Estimates for ideal, clean interfaces

compound; functional; interfacial work of separation [J m-2]
orthorhombic Ta₅B₆(111) on top of cubic Ag(100); estimated r²SCAN+rVV10; 2.5